Estimates from a network trained on simulations for real and hypothetical materials

Calculations on NaLiSO4·Li2O (Cc) with ML-r2SCAN (remark: without LO-TO splitting) yield a highest zone-center phonon of 1120 cm-1.